Surrogate-model predictions

At the estimated HSE06 level, the Mn_Hf-Y_Hf complex in monoclinic HfO2 (remark: shallow levels aren't counted) shows a ε(0/-1) above the valence band maximum of 1.33 eV.